KGeZrF7 [Cmcm] by ML-r²SCAN+U and HSE06 -> highest LO frequency of the IR-active modes 623 1/cm
carbon (0001) [P6₃/mmc] deposited on beryllium oxide (11-20) [P6₃mc] by ML-r²SCAN+rVV10 -> shortest nearest-neighbor distance across the interface 3.2 angstrom